Estimated by a model fitted to DFT

ML-HSE06 hybrid DFT gives the complex formed by substitutional bromine on the oxygen site and substitutional titanium on the indium site in bixbyite indium(III) oxide (Ia-3) a binding energy of the complex (positive means attraction) for Br(O)⁺ + Ti(In)⁺ ⇌ (Br(O)–Ti(In))²⁺ of -0.3 eV.